formula	functional	remark	electron barrier [eV]
germanium(100)/TiZn2 interface	ML-r2SCAN with HSE06 band edges	this method failed a lab check	0.47
SiGe(110)/erbium antimonide interface	ML-r2SCAN with HSE06 band edges	this method failed a lab check; 4f levels left out	0.70